Estimates for ideal, clean interfaces

Formula  Theory  Remark  Result
P4132 Ta3Al2C(110) grown on P6222 NbGe2(10-10)  surrogate r2SCAN+rVV10  -  interface separation energy 3.67 J m-2
P4/nmm SrHCl(001) on P42/ncm AuI(001)  surrogate r2SCAN+rVV10  -  interface separation energy 0.25 J m-2
I4/m Ga2Te5(100) on P-62m CaAgP(10-10)  surrogate r2SCAN+rVV10  -  interface separation energy 1.08 J m-2
Fd-3m LiZn(100) grown on Fm-3m ThSe(100)  surrogate r2SCAN+rVV10  -  interface separation energy 1.13 J m-2
Fe(110) on ZrC(001) (rock salt structure)  surrogate r2SCAN+rVV10  this method has passed no lab check, and failed one on pairs that react  work of interfacial separation per unit area 3.16 J m-2
Pt-terminated PtCoO2(0001) covered by Ni(001)  surrogate r2SCAN+rVV10  this method has passed no lab check, and failed one on pairs that react  work of interfacial separation per unit area 5.83 J m-2
P4/nmm ZrS(001) on Fm-3m BaF2(110)  surrogate r2SCAN+rVV10  this method failed a lab check: work of separation  interface separation energy 0.55 J m-2
corundum-type Al2O3(01−12) covered by Na(110)  surrogate r2SCAN+rVV10  this method failed a lab check: a work of adhesion's change between two substrates  work of interfacial separation per unit area 0.66 J m-2
Pm-3m TbZn(111) grown on Pnma Li3PO4(100)  surrogate r2SCAN+rVV10  this method failed a lab check: work of separation  interface separation energy 0.91 J m-2
P63/mmc RhTe(10-10) grown on P4132 Mo3Al2C(110)  surrogate r2SCAN+rVV10  -  interface separation energy 2.52 J m-2
Cmcm BaPd(010) grown on P63/mmc CuS(0001)  surrogate r2SCAN+rVV10  -  interface separation energy 1.7 J m-2
Li2O(110) covered by Ca(111)  surrogate r2SCAN+rVV10  this method failed a lab check: a work of adhesion's change between two substrates  work of interfacial separation per unit area 0.88 J m-2
CaO(110) covered by CuAu(101)  surrogate r2SCAN+rVV10  this method failed a lab check: a work of adhesion's change between two substrates  work of interfacial separation per unit area 1.51 J m-2
I41md NbAs(103) on Immm RbO(011)  surrogate r2SCAN+rVV10  this method failed a lab check: work of separation  interface separation energy 0.53 J m-2
P42/nmc ZrO2(101) grown on Ibam Ba2ZnAs2(010)  surrogate r2SCAN+rVV10  -  interface separation energy 0.69 J m-2
P-62m TaN(11-20) grown on Fm-3m ScAs(100)  surrogate r2SCAN+rVV10  -  interface separation energy 1.08 J m-2